Approximate values from a learned model for possibly hypothetical materials (not simulated directly):

ML-r²SCAN predicts that Mn3CoCO (P-3m1) has a predicted VBM–CBM gap of 0.00 eV.
ML-r²SCAN predicts that KAuBiBr (C2/m) has a heat of formation of -0.82 eV atom⁻¹.
ML-HSEsol gives TlCuPS3 (R3m) (remark: without LO-TO splitting) a highest phonon wavenumber at q = 0 (without LO–TO splitting) of 579 1/cm.
ML-r2SCAN+rVV10 gives Tl2NaAsBr6 (Fm-3m) a predicted VBM–CBM gap of 2.65 eV.
ML-HSE gives an iodine substitutional on selenium (I_Se) in Tl3GePSe7 (P-1) (remark: further charges may be stable) an acceptor ionization energy (0/−1) of 1.16 eV.
ML-r²SCAN gives non-crystalline Si0.43Ga0.32B0.17Hf0.08O0.933N0.548 (remark: a learned potential made the glass) a static dielectric constant ε_0 of 8.4.
ML-r2SCAN with HSE06 band edges predicts that the interface between Ta3B4 and H-terminated diamond(110) (remark: this method failed a lab check) has an E_c − E_F at the interface of 4.91 eV.
ML-r²SCAN gives Sr5Ta6MnO12 (Pbcm) an incompressibility of 163 GPa.
ML-r2SCAN+rVV10 with HSE06 band edges gives a Tl(0001) coating on sinoite-structured Si2N2O(110) an E_c − E_F at the interface of 4.13 eV.
ML-r2SCAN+rVV10 gives NiAl(110) on MoO2(−101) (tugarinovite structure) (remark: this method failed a lab check) an interfacial cleavage energy of 1.43 J/m2.
ML-r²SCAN gives non-crystalline Ag19Sb21Te43S17 (remark: a learned potential made the glass) a static dielectric constant ε_0 of 33.9.
ML-r2SCAN+rVV10 predicts that a film of palmierite-type Ba3V2O8(01-12) on orthorhombic BaCl2(100) (remark: this method failed a lab check) has a work of separation (WoS) of 0.83 J/m2.
ML-HSE gives MgIn3SnAs5 (P21) a predicted VBM–CBM gap of 0.79 eV.
ML-r2SCAN+rVV10 predicts that amorphous Al58Ni24Hf18 oxide (remark: a learned potential made the glass) has a volumetric mass density of 5.21 g/cm³.
ML-r²SCAN predicts that a (331) slab of Pd3Cu (Cmmm) has a workfunction of 5.01 eV.
ML-r2SCAN with HSE06 band edges predicts that the interface between Y2In and AlGaN2(000-1) (remark: this method failed a lab check) has an E_c − E_F at the interface of 1.83 eV.
ML-r²SCAN gives BaScCu5Pd5 (C2/m) a G of 38.4 GPa.
ML-r²SCAN predicts that the (001) surface of W5Mo4 (C2/m) has a workfunction of 4.28 eV.
ML-r2SCAN+U gives Cr2Ti2O7 (C2/m) a conduction-band effective mass of 2.8 mₑ.
ML-r2SCAN with HSE06 band edges gives Sc3CoC4 on c-BN(001) (remark: this method failed a lab check) an E_c − E_F at the interface of 3.14 eV.
ML-r2SCAN with HSE06 band edges gives N on O's site in Ca2SnO4 (Pbam) (in the growth that favours it most) (remark: further charges may be stable) a midgap formation energy of 2.85 eV.
an ML model of a dielectric-dependent hybrid with spin–orbit coupling gives PbSnO3/PbTiO3 on LaInO3(001) (remark: this method failed a lab check) a hole barrier from PbSnO3 into PbTiO3 of -0.51 eV.
ML-r²SCAN predicts that the interface between largely disordered Pb3Ru and a-HfSiO4 (remark: a learned potential made the glass) has a W_sep (unrelaxed) of 0.24 J/m2.
an ML model of a learned potential gives non-crystalline Si0.84Y0.16O1.78N0.094 a volumetric mass density of 2.69 g/cm³.